Estimated by a model fitted to DFT

surrogate HSE06 hybrid DFT predicts that Be incorporated on the Mo sublattice adjacent to C incorporated on the S sublattice in 2H-MoS2 (space group P6_3/mmc) has a binding energy (positive if they attract) (Be_Mo(-2) + C_S(-1) → Be_Mo–C_S(-3)) of -0.2 eV.
ML-predicted HSE06 hybrid DFT predicts that Fe incorporated on the Hf sublattice adjacent to Y incorporated on the Hf sublattice in baddeleyite-type HfO2 has a binding energy (positive if they attract) (Fe_Hf(+1) + Y_Hf(0) → Fe_Hf–Y_Hf(+1)) of 0.48 eV.
estimated HSE06 hybrid DFT gives Na incorporated on the Zn sublattice adjacent to Na incorporated on the Zn sublattice in ZnO a binding energy (positive if they attract) (Fermi level at mid-gap) of -0.56 eV.
surrogate HSE06 hybrid DFT predicts that As on O's site next to interstitial H in theta-Al2O3 (space group C2/m) has a binding energy (positive if they attract) (As_O(+1) + H_i(+1) → As_O–H_i(+2)) of -0.13 eV.
ML-predicted HSE06 hybrid DFT gives Re on Ga's site next to Y on Ga's site in wurtzite GaN (space group P63mc) a binding energy (positive if they attract) (Re_Ga(+1) + Y_Ga(0) → Re_Ga–Y_Ga(+1)) of 0.22 eV.
estimated HSE06 hybrid DFT predicts that Ag on Si's site next to interstitial C in diamond cubic Si (space group Fd-3m) has a binding energy (positive if they attract) (Ag_Si(0) + C_i(0) → Ag_Si–C_i(0)) of 1.44 eV.
ML-predicted HSE06 hybrid DFT gives Ge incorporated on the C sublattice adjacent to Ge incorporated on the Si sublattice in 4H-SiC a binding energy (positive if they attract) (Ge_C(+1) + Ge_Si(0) → Ge_C–Ge_Si(+1)) of -0.01 eV.
estimated HSE06 hybrid DFT gives Ti incorporated on the Cd sublattice adjacent to a vanadium interstitial in CdTe a binding energy (positive if they attract) (Ti_Cd(+2) + vanadium_i(+1) → Ti_Cd–vanadium_i(+3)) of -0.42 eV.
ML-estimated HSE06 hybrid DFT gives C incorporated on the O sublattice adjacent to I incorporated on the O sublattice in baddeleyite (ZrO2) a binding energy (positive if they attract) (C_O(+4) + I_O(+1) → C_O–I_O(+5)) of 0.22 eV.
surrogate HSE06 hybrid DFT predicts that Al incorporated on the Sn sublattice adjacent to K incorporated on the Sn sublattice in romarchite (SnO) has a binding energy (positive if they attract) (between neutral defects) of 0.8 eV.
estimated HSE06 hybrid DFT predicts that N incorporated on the O sublattice adjacent to P incorporated on the O sublattice in beta-Ga2O3 has a binding energy (positive if they attract) (N_O(+1) + P_O(+1) → N_O–P_O(+2)) of 2.39 eV.
surrogate HSE06 hybrid DFT predicts that Re incorporated on the Al sublattice adjacent to a vacancy on the N sublattice in AlN has a binding energy (positive if they attract) (Re_Al(+1) + v_N(+1) → Re_Al–v_N(+2)) of 0.18 eV.
surrogate HSE06 hybrid DFT gives B incorporated on the Ge sublattice adjacent to In incorporated on the Ge sublattice in alpha-quartz GeO2 a binding energy (positive if they attract) (between neutral defects) of 1.26 eV.
ML-HSE06 hybrid DFT predicts that Li incorporated on the Be sublattice adjacent to a Cr interstitial in wurtzite BeO (space group P6_3mc) has a binding energy (positive if they attract) (Li_Be(-1) + Cr_i(0) → Li_Be–Cr_i(-1)) of 0.45 eV.
ML-estimated HSE06 hybrid DFT predicts that C incorporated on the O sublattice adjacent to Li incorporated on the Mg sublattice in MgO has a binding energy (positive if they attract) (C_O(-2) + Li_Mg(-1) → C_O–Li_Mg(-3)) of -1.04 eV.
surrogate HSE06 hybrid DFT gives C on Zn's site next to Ga on Zn's site in zinc-blende ZnS (space group F-43m) a binding energy (positive if they attract) (Fermi level at the valence band's top) of -0.54 eV.
surrogate HSE06 hybrid DFT predicts that Be on Ga's site next to Y on Ga's site in zinc-blende GaAs (space group F-43m) has a binding energy (positive if they attract) (Fermi level at the valence band's top) of 0.13 eV.
ML-estimated HSE06 hybrid DFT gives Li on In's site next to a vacancy of In in bixbyite In2O3 (space group Ia-3) a binding energy (positive if they attract) (Li_In(0) + v_In(+1) → Li_In–v_In(+1)) of 1.75 eV.
ML-predicted HSE06 hybrid DFT gives Br incorporated on the O sublattice adjacent to Mg incorporated on the La sublattice in hexagonal La2O3 a binding energy (positive if they attract) (Br_O(+1) + Mg_La(-1) → Br_O–Mg_La(0)) of 1.09 eV.
estimated HSE06 hybrid DFT gives N incorporated on the O sublattice adjacent to a K interstitial in ZnGaInO4 (space group P2/m) (ordered arrangement of the alloy atoms) a binding energy (positive if they attract) (N_O(0) + K_i(+1) → N_O–K_i(+1)) of -0.04 eV.
ML-predicted HSE06 hybrid DFT predicts that Re incorporated on the B sublattice adjacent to Si incorporated on the As sublattice in cubic BAs has a binding energy (positive if they attract) (Fermi level at the conduction band's bottom) of 0.23 eV.
estimated HSE06 hybrid DFT predicts that Si on P's site next to interstitial Ni in zinc-blende GaP (space group F-43m) has a binding energy (positive if they attract) (Si_P(-1) + Ni_i(+2) → Si_P–Ni_i(+1)) of 1.06 eV.
ML-estimated HSE06 hybrid DFT predicts that S incorporated on the O sublattice adjacent to Zr incorporated on the Al sublattice in rhombohedral AlLaO3 (space group R-3c) has a binding energy (positive if they attract) (between neutral defects) of 0.01 eV.
ML-predicted HSE06 hybrid DFT gives a Co interstitial adjacent to a Li interstitial in cubic Sc2O3 (space group Ia-3) a binding energy (positive if they attract) (between neutral defects) of 0.81 eV.
estimated HSE06 hybrid DFT predicts that Ru incorporated on the Si sublattice adjacent to Se incorporated on the Si sublattice in zincblende Si0.5Ge0.5 (ordered arrangement of the alloy atoms) has a binding energy (positive if they attract) (Ru_Si(+1) + Se_Si(+1) → Ru_Si–Se_Si(+2)) of 0.23 eV.
ML-predicted HSE06 hybrid DFT gives Ti incorporated on the Zr sublattice adjacent to W incorporated on the Hf sublattice in ordered Hf0.5Zr0.5O2 (space group Pc) (ordered arrangement of the alloy atoms) a binding energy (positive if they attract) (Ti_Zr(+1) + W_Hf(+2) → Ti_Zr–W_Hf(+3)) of 0.07 eV.
ML-predicted HSE06 hybrid DFT predicts that a vacancy on the Si sublattice adjacent to a Cu interstitial in low quartz (SiO2) has a binding energy (positive if they attract) (Fermi level at the valence band's top) of 1.34 eV.
ML-estimated HSE06 hybrid DFT gives C on Sn's site next to Si on Sn's site in rutile SnO2 (space group P42/mnm) a binding energy (positive if they attract) (Fermi level at the conduction band's bottom) of 0.66 eV.
ML-predicted HSE06 hybrid DFT gives Al incorporated on the Ti sublattice adjacent to Ge incorporated on the Sr sublattice in tetragonal TiSrO3 (space group I4/mcm) a binding energy (positive if they attract) (Al_Ti(-1) + Ge_Sr(+2) → Al_Ti–Ge_Sr(+1)) of 0.2 eV.
estimated HSE06 hybrid DFT predicts that Na incorporated on the W sublattice adjacent to O incorporated on the Se sublattice in 2H-WSe2 has a binding energy (positive if they attract) (Fermi level at the conduction band's bottom) of 0.82 eV.
estimated HSE06 hybrid DFT gives Si incorporated on the Ga sublattice adjacent to Ti incorporated on the In sublattice in CuAu-I ordered In0.5Ga0.5As (space group P-4m2) (ordered arrangement of the alloy atoms) a binding energy (positive if they attract) (Si_Ga(+1) + Ti_In(+1) → Si_Ga–Ti_In(+2)) of -0.29 eV.
ML-HSE06 hybrid DFT predicts that In incorporated on the B sublattice adjacent to a H interstitial in h-BN (space group P6_3/mmc) has a binding energy (positive if they attract) (between neutral defects) of 1.52 eV.